# Approximate values from a learned model for known or invented materials

## amorphous As49Si8Se34Te9
an ML model of a learned potential results
mass density (ρ): 4.2 g cm⁻³